Provenance: each value below was estimated by a machine-learned model emulating the named method, and none was calculated or measured. Some random noise has been added.

What does ML-estimated HSE06 give for the pair binding energy (energy of the isolated neutral defects minus that of the neutral pair) of a single Se atom replacing O and C on the O sublattice in adjacent positions in the Sc2O3 lattice? 1.8 eV.
ML-estimated HSE06 puts the binding energy (drop in energy from two distant neutral defects to one neutral pair) for a complex of one In atom in place of a host N atom and the O monovacancy at nearest-neighbour separation in orthorhombic Si2N2O at 2.9 eV.
With exchange and correlation described by ML-estimated HSE06, the association energy (energy released on pairing, with all species neutral) for the 1NN complex of the Pd-on-Si substitution with B at a site normally held by Si in β-Si3N4 is 1.7 eV.
Here the binding energy (cost of moving the two defects far apart, all species neutral) for the first-neighbour pair formed by the Cd-on-Al substitution and Co occupying one Al site in θ-Al2O3 is given by ML-estimated HSE06 as about 1.2 eV.
Q: What is the ML-estimated HSE06 neutral-state binding energy for the first-neighbour pair formed by the Zr_Mo substitutional defect and one P atom in place of a host S atom in bulk 2H-MoS2? A: 0.31 eV.
Evaluating the defect-pair binding energy (all species neutral, positive for attraction) for Te substituting for O and As substituting for O in adjacent positions in the La2O3 (P-3m1) lattice with ML-estimated HSE06 gives about -0.3 eV.
For the neutral complex binding energy for the nearest-neighbour configuration of an interstitial Cl atom and the Ba_W substitutional defect in WS2 (P63/mmc), the ML-estimated HSE06 value is 1.2 eV.
What does ML-estimated HSE06 give for the binding energy (separated minus paired, all defects neutral) of the Sc interstitial and Hf at a site normally held by W on neighbouring sites in bulk 2H-WSe2? 1.50 eV.
The value we adopt for the ML-estimated HSE06 pair stabilization energy (energy saved by combining two neutral defects into a neutral complex) of the 1NN complex of one Zn atom in place of a host Ga atom with one N atom in place of a host O atom in Ga2O3 (C2/m) is 0.8 eV.
The table lists the ML-estimated HSE06 neutral complex binding energy for a defect pair in θ-Al2O3 with the Cl_O substitutional defect next to one F atom in an interstitial position as about 3.87 eV.
The short answer is that the ML-estimated HSE06 neutral binding energy (referenced to the two isolated neutral defects, positive if pairing is favoured) for the C-on-Se substitution with Sb substituting for Se as its nearest neighbour in WSe2 (P63/mmc) is about 0.3 eV.
If you need the defect-defect binding energy for a complex of one Ni atom in an interstitial position and B at a site normally held by Si at nearest-neighbour separation in 3C-SiC (remark: all defects neutral), ML-estimated HSE06 gives 2.37 eV.
Result for a vacancy on the Se sublattice and substitutional Ti on the Zn site side by side in ZnSe, ML-estimated HSE06 level, pair binding strength (energy by which the neutral pair lies below its separate neutral constituents): 0.8 eV.
The entry for Br substituting for N as a nearest neighbour of Ge occupying one Ga site in GaN records the ML-estimated HSE06 neutral-state binding energy as 0.15 eV.
For reference, the ML-estimated HSE06 pair binding strength (energy by which the neutral pair lies below its separate neutral constituents) for a pair of adjacent defects in BN (F-43m) comprising a single As atom replacing N and one Se atom in place of a host N atom is 0.7 eV.
